Compound  Symmetry  System  Functional  Remark  Result
Al7Zn14SiPdPt8  Cm  -  ML-r2SCAN+rVV10  -  elastic stiffness constant C12 118 GPa
Ge3Tm4O9  R32  -  ML-r2SCAN  -  highest e31,f under substrate clamping 0.56 C/m²
Cu3NpF8  #15  -  ML-r2SCAN+U  -  ρλ product along the best axis 95 ×10⁻¹⁶ Ω m²
Ca2AgGa6Hg  P-4m2  -  ML-r2SCAN  -  lowest plasmon energy ħω_pl 12.7 eV
SiO2(110) surface  #136  from the bulk band edges  ML-HSE06  -  conduction band minimum below the vacuum level 1.91 eV
BaAg2GeSe4  I222  -  ML-r2SCAN and r2SCAN+rVV10  -  electronic dipole polarizability 34.2 Å³ per formula unit
NiAl (110)/Li2SiO3 (100)  -  -  ML-r2SCAN+rVV10  this method failed a lab check  work of adhesion (lesser of the work of separation and twice the metal surface energy) 0.495 J/m2
FeSi6GeRu2S6  #11  -  ML-r2SCAN  -  transverse wave speed cT 4.54 km s⁻¹
RbLi3Ca4Br12  Im-3  -  ML-r2SCAN+rVV10 shifted to the HSE06 gap  -  optical absorption edge at 10 μm⁻¹ (direct transitions only) 6.52 eV
Rb2AgNbS4  #70  tungsten at the niobium position (W_Nb), under the most favorable growth conditions for the defect  ML-r2SCAN+rVV10 with HSE06 band edges  further charges may be stable  formation energy in the -1 charge state with the Fermi level at the valence band maximum 4.02 eV
SnAsTe4  #12  -  ML-r2SCAN+rVV10  -  λ at the reflectance dip 548 nm
Cs2LaPuBiO6  P21  -  ML-r2SCAN  -  predicted electronic band gap Eg with SOC included 1.12 eV
orthorhombic NiSi (001) deposited on sulvanite-type Cu3VSe4 (110)  -  -  ML-r2SCAN+rVV10  -  shortest nearest-neighbour distance across the interface 2.27 Å
SrBeS2  Cm  -  ML-r2SCAN  -  vibrational free energy at 100 K 45.9 meV atom⁻¹
Sc6CuZn5  Immm  -  ML-r2SCAN  -  P(EF) 1 %
Zr3InHg2S4  #63  -  ML-r2SCAN  -  N(EF) 0.349 per eV per atom